Surrogate-model predictions for known or invented materials (not calculations):

ML-DFT (r2SCAN) predicts that the V(N)^{0} defect in spinel Zr3N4 (N-rich) has an E_form of 2.81 eV.
ML-r2SCAN+rVV10 with HSE06 band edges gives the cubic TiCoSb(110)/tetragonal PdSe(100) heterointerface a valence band step from PdSe to TiCoSb of 0.06 eV.